Values estimated by a neural network (not first-principles results).

Task: estimate the ML-r2SCAN result for the (10-10) face of Ga2SiN3 (space group P31m, #157) (from the bulk band edges).
Answer: valence band maximum below the vacuum level 5.6 eV

Q: What does ML-r2SCAN give for Na5Gd4Si4O16F (space group I-4, #82) (300 K)?
A: The lattice thermal conductivity κ_pure of isotopically pure material is 1.4 W/(m·K).

Q: What does ML-r2SCAN give for the (1 0 0) face of Mg15ZnSe8S8 (space group Fmm2, #42)?
A: The surface energy γ is 0.6 J/m^2.

Q: What does ML-r2SCAN give for YAu2InGa intermetallic (space group P4/nmm, #129)?
A: The predicted bandgap is 0.0 eV.

Q: What does ML-r2SCAN give for the (1 0 0) face of hafnium titanium nitride Hf2Ti2N3 (space group C2/m, #12)?
A: The surface energy γ is 2.7 J/m^2.

Q: What does ML-r2SCAN give for SrMg2PtGa (space group I4mm)?
A: The ħω_p is 5.3 eV.

Task: estimate the ML-r2SCAN result for BaLaZnRuO6 (space group I-4).
Answer: ΔHf -2.3 eV atom⁻¹

Task: estimate the ML-r2SCAN+rVV10 result for amorphous P20Ge11Ga3Se66 (remark: a learned potential made the glass).
Answer: Young's modulus (Y) 16 GPa

Task: estimate the ML-PBEsol result for the (30-31) face of CaAl3W2 intermetallic (space group P6/mmm, #191).
Answer: work function 3.9 eV

Task: estimate the ML-r2SCAN result for the strontium bismuth tantalum oxide SrBiTaO6 (space group P-31c, #163).
Answer: static dielectric constant 16

Q: What does ML-r2SCAN+rVV10 give for the cesium scandium sulfide Cs3ScS3 (space group C2/m, #12) (remark: without LO-TO splitting)?
A: The ω_max(Γ) is 383 1/cm.

Task: estimate the ML-r2SCAN result for the (1 1 0) face of SrCa2 intermetallic (space group Pmn21, #31).
Answer: r²SCAN adsorption energy of S -3.4 eV

Q: What does ML-r2SCAN+rVV10 with HSE06 band edges give for Fm-3m NaF(100) on Pbam PbZrO3(100)?
A: The VBO (NaF relative to PbZrO3) is -3.6 eV.

Q: What does ML-HSE06+D3 give for a neutral Se vacancy in LuSiSe3 (space group P-31c) (Se-rich)?
A: The E_form is 3.2 eV.

Q: What does ML-r2SCAN give for iron-cobalt-sodium-tungsten glass (41 at.% Fe, 32 at.% Co, 15 at.% Na and 12 at.% W) (remark: a learned potential made the glass)?
A: The per-atom formation energy is 0.3 eV atom⁻¹.

Q: What does ML-HSE06+SOC give for the interface of GaAsSb (Sb fraction 0.375) with GaAsSb (Sb fraction 0.125) on GaSb(001) (remark: this method failed a lab check)?
A: The CBO (GaAs0.875Sb0.125 relative to GaAs0.625Sb0.375) is -0.1 eV.

Q: What does ML-r2SCAN, quasi-harmonic to first order give for Al3Re16SiW2N2 (space group Pmn21, #31)?
A: The r2SCAN-calculated average linear thermal expansivity at T = 300 K is 5 ×10⁻⁶ K⁻¹.

Task: estimate the ML-r2SCAN with HSE06's shift result for indium-selenium-sulfur glass (9 at.% In, 22 at.% Se and 69 at.% S) (remark: a learned potential made the glass; this method failed a lab check).
Answer: predicted Tauc-plot optical bandgap 1.8 eV

Task: estimate the ML-r2SCAN+rVV10 result for the Ba–Te antisite pair in BaTeS3 (space group Pnma, #62) (charge: 0).
Answer: formation energy of a close antisite pair 2.8 eV

Q: What does ML-HSE06 give for the potassium sodium zirconium oxide KNaZrO3 (space group C2/c, #15)?
A: The predicted bandgap is 5.5 eV.

Task: estimate the ML-r2SCAN result for the (101) surface of Ga9Ge6Sb4As2 (space group P1).
Answer: surface energy γ 0.7 J/m^2

Task: estimate the ML-r2SCAN result for the (1 0 -1) face of potassium ytterbium iridium oxide KYbIrO3 (space group C2/m, #12).
Answer: surface energy γ 0.7 J/m^2

Q: What does ML-HSE06 give for Ca2(HPO3)3·H2O (space group C2/c, #15)?
A: The predicted bandgap is 7.9 eV.

Task: estimate the ML-r2SCAN result for Si19.8Sr18.9La3.4O47N11 glass (remark: a learned potential made the glass).
Answer: predicted band gap including tail states 3.2 eV